A fitted model's guesses for possibly hypothetical materials (not simulated directly).

Crystal & Space group & System & Method & Remark & Result \\
\hline
PdZrGe & Imm2, No. 44 & - & ML-DFT (r2SCAN) & - & formation energy -0.90 eV/atom \\
Ga11Li5As6GeSe12 & P1, No. 1 & - & ML-r2SCAN+rVV10 & - & estimated band gap 1.41 eV \\
Mn2SrO3 & Immm, No. 71 & point defect V_O^{×}, O-rich & ML-DFT (r2SCAN) & - & formation energy 5.11 eV \\
melt-quenched amorphous Si0.48Zn0.3Ga0.22O1.59 & - & - & ML-r2SCAN+rVV10 & a learned potential made the glass & formation energy -2.41 eV/atom \\
IrNiCu2O6 & R3, No. 146 & - & ML-r2SCAN+U & - & bulk modulus 185 GPa \\
(010)-oriented GaAlAsPO8 surface & P-1, No. 2 & from the bulk band edges & ML-hybrid DFT (HSE06) & - & ionization energy 9.70 eV \\
1L PtS2 in contact with Bi(01-12) & - & - & ML-r2SCAN+rVV10 & - & unrelaxed work of separation 0.38 J/m² \\
Sn2CaO6 & Pnma, No. 62 & - & ML-DFT (r2SCAN) & - & bulk modulus 135 GPa \\
SBe7 & Fm-3m, No. 225 & - & ML-DFT (r2SCAN) & - & plasma frequency 6.15 eV \\
1L α-In2Se3 (octahedral In down) in contact with Td-WTe2 & - & - & ML-r2SCAN+rVV10 & - & unrelaxed work of separation 0.27 J/m² \\
(010)-oriented CuYTeSe surface & P21/c, No. 14 & - & ML-r2SCAN+rVV10 & - & ionization energy 4.95 eV \\
CuMnAg2As2 & R3m, No. 160 & - & ML-DFT (r2SCAN) & - & shear modulus 17.4 GPa \\
MgCo & Pm-3m & Co and Mg on each other's sites, charge: 0 & ML-DFT (r2SCAN) & - & energy to exchange two nearby atoms 0.99 eV \\
MgMnB14 & Imma & - & ML-DFT (r2SCAN) & - & mean electron effective mass 0.64 m_e \\
melt-quenched amorphous Te0.62La0.32P0.06O1.87 & - & - & ML-r2SCAN+rVV10 & a learned potential made the glass & Young's modulus 45.5 GPa \\
TiN(001) on WO3(−101) (monoclinic tungsten trioxide structure) & - & - & ML-r2SCAN+rVV10 with HSE06 band edges & - & electron barrier -0.07 eV \\
Au solute in Ti at 900 K & - & - & ML-DFT (r2SCAN) & - & free energy of segregation to grain boundaries -0.33 eV \\
melt-quenched amorphous V0.57Se0.33In0.06Ga0.04 & - & - & ML-r2SCAN+rVV10 & a learned potential made the glass & formation energy -0.39 eV/atom \\
FeHf4C2 & Amm2, No. 38 & - & ML-DFT (r2SCAN) & without LO-TO splitting & highest zone-center phonon frequency 594 cm-1 \\
In0.125Ga0.875As–GaAs0.625Sb0.375 heterointerface (substrate: InP(110)) & - & - & ML-HSE06 + spin-orbit coupling & this method failed a lab check & hole barrier from the first layer into the second -0.25 eV \\
BL ZnSc2Te4 & - & - & ML-r2SCAN+rVV10 & this method failed a lab check & work of separation 0.300 J/m² \\
LaY3Pd4 & Pm & - & ML-r2SCAN, quasi-harmonic to first order & - & mean linear thermal expansion at 300 K by r2SCAN 11.6 10⁻⁶/K \\
Mo6CeLiSe6S2 & P21/c, No. 14 & - & ML-DFT (r2SCAN) & - & electronic permittivity by r2SCAN 12.8 \\
rhombohedral Al2O3(01-12)/Sr2Sn(001) heterostructure & - & - & ML-r2SCAN+rVV10 with HSE06 band edges & - & valence offset (film less substrate) -5.21 eV \\